Machine-learning estimates, not calculations

When V$_2$AlC(0001) covered by TiAl$_3$(101) is calculated with ML-estimated r2SCAN+rVV10, the separation work is 4.2 J/m².
When P63/mmc Ti2AlC(0001) on Fd-3m LaPt2(111) is calculated with ML-estimated r2SCAN+rVV10, the separation work is 3.3 J/m².
When Pd$_{16}$S$_7$(110) covered by Nb$_3$Ge(110) is calculated with ML-estimated r2SCAN+rVV10, the separation work is 4.5 J/m².
We ran ML-estimated r2SCAN+rVV10 on Ca$_2$V$_2$O$_7$(001) covered by Fe$_3$Al(110) (remark: this method failed a lab check: work of separation) and found that its separation work is 1.8 J/m².
We ran ML-estimated r2SCAN+rVV10 on Mo(110) on RuB2(210) (ruthenium diboride structure) (remark: this method has passed no lab check, and failed one on pairs that react) and found that its ideal work of separation (W$_{sep}$) is 4.6 J/m².
We ran ML-estimated r2SCAN+rVV10 on Ti(0001) on BaO-ended BaTiO3(001) (cubic perovskite structure) (remark: this method failed a lab check: a work of adhesion's change between two substrates) and found that its ideal work of separation (W$_{sep}$) is 1.4 J/m².
When Zr$_3$AlN(001) covered by CuAl(001) is calculated with ML-estimated r2SCAN+rVV10, the separation work is 3.2 J/m².
When Al(100) covered by Gd$_2$BiO$_2$(001) is calculated with ML-estimated r2SCAN+rVV10, the separation work is 2.2 J/m².
We ran ML-estimated r2SCAN+rVV10 on Pm-3m VRh3(100) on P63/mmc NiAs(10-10) and found that its separation work is 3.3 J/m².
When Y(0001) on MoO2(010) (tugarinovite structure) is calculated with ML-estimated r2SCAN+rVV10 (remark: this method has passed no lab check, and failed one on pairs that react), the ideal work of separation (W$_{sep}$) is 3.7 J/m².
When I-42d AgInS2(110) on Fm-3m ScN(100) is calculated with ML-estimated r2SCAN+rVV10, the separation work is 0.6 J/m².
We ran ML-estimated r2SCAN+rVV10 on V$_5$Si$_3$(101) covered by Li(110) and found that its separation work is 2.1 J/m².
When cubic ZnS(110) covered by HoRh(110) is calculated with ML-estimated r2SCAN+rVV10 (remark: this method failed a lab check: work of separation), the separation work is 1.7 J/m².
When LiO(0001) covered by Pt(111) is calculated with ML-estimated r2SCAN+rVV10 (remark: this method failed a lab check: work of separation), the separation work is 1.2 J/m².
When PdCoO$_2$(0001) covered by ZrTe(10$\bar{1}$1) is calculated with ML-estimated r2SCAN+rVV10, the separation work is 5 J/m².
We ran ML-estimated r2SCAN+rVV10 on WC(10$\bar{1}$0) covered by YCo$_5$(10$\bar{1}$0) and found that its separation work is 4.2 J/m².
When TlInS$_2$(0001) covered by NiSi(011) is calculated with ML-estimated r2SCAN+rVV10 (remark: this method failed a lab check: work of separation), the separation work is 0.5 J/m².
When MgAu(100) covered by YbPd(111) is calculated with ML-estimated r2SCAN+rVV10, the separation work is 2.6 J/m².
When Zn$_2$V$_2$O$_7$(110) covered by hexagonal NbN(10$\bar{1}$0) is calculated with ML-estimated r2SCAN+rVV10 (remark: this method failed a lab check: work of separation), the separation work is 1 J/m².
We ran ML-estimated r2SCAN+rVV10 on Fm-3m Pt(100) on Pnma Sb2S3(101) (remark: this method failed a lab check: work of separation) and found that its separation work is 1.9 J/m².
We ran ML-estimated r2SCAN+rVV10 on SrMg(111) covered by YNi$_2$(111) and found that its separation work is 2.3 J/m².
When NiAl(110) on LiF(110) (rock salt structure) is calculated with ML-estimated r2SCAN+rVV10 (remark: this method failed a lab check: a work of adhesion's change between two substrates), the ideal work of separation (W$_{sep}$) is 0.7 J/m².
When Ge(110) covered by Po(100) is calculated with ML-estimated r2SCAN+rVV10 (remark: this method failed a lab check: work of separation), the separation work is 0.9 J/m².
We ran ML-estimated r2SCAN+rVV10 on NiAl(110) covered by Pt$_3$Ge(112) and found that its separation work is 3.5 J/m².
When P4/mmm PdHg(110) on I4/mcm CoSn2(101) is calculated with ML-estimated r2SCAN+rVV10, the separation work is 1.8 J/m².
When Zr(10$\bar{1}$1) covered by NiSi(111) is calculated with ML-estimated r2SCAN+rVV10, the separation work is 4.8 J/m².
We ran ML-estimated r2SCAN+rVV10 on P21/m TiS3(10-1) on Cmcm La3TaO7(001) and found that its separation work is 0.8 J/m².
When Li(111) covered by CuAu(110) is calculated with ML-estimated r2SCAN+rVV10, the separation work is 2.4 J/m².
We ran ML-estimated r2SCAN+rVV10 on the Cu$_3$Au(111)–TaC(110) interface (remark: this method has passed no lab check, and failed one on pairs that react) and found that its ideal work of separation (W$_{sep}$) is 3.6 J/m².
We ran ML-estimated r2SCAN+rVV10 on P6/mmm SrPd5(0001) on P63/mmc Nb2AlC(0001) and found that its separation work is 5.4 J/m².
We ran ML-estimated r2SCAN+rVV10 on monoclinic MoO$_2$(100) covered by V$_6$Si$_5$(110) and found that its separation work is 2.1 J/m².
When Ta$_2$Ni(101) covered by TaSi$_2$(10$\bar{1}$0) is calculated with ML-estimated r2SCAN+rVV10, the separation work is 5 J/m².